Neural-network predictions.

Calculations on Cu5PdF8 (I-4) with ML-r²SCAN yield a spin wave (SW) bandwidth WSW of 63 meV.
Calculations on TlSmS2 (R-3m) with ML-r2SCAN+rVV10 shifted to the HSE06 gap yield an ideal PCE at 0.5 μm absorber thickness (direct transitions only) of 2.1 %.